amorphous In60W27Ga13 oxide; ML-r²SCAN with HSE06's shift (remark: a learned potential made the glass; this method failed a lab check); predicted Tauc optical gap: 3.59 eV
(110)-oriented LiInSiSe4 surface [I212121]; ML-r2SCAN; E_surf: 0.42 J/m²
NbZn3 on InGaAs2(001); ML-r2SCAN; areal energy density of the interface: 0.83 J/m²
indium iron cobalt nitride (In3Fe3Co2N10) [R3m]; ML-r2SCAN; shear modulus G: 63 GPa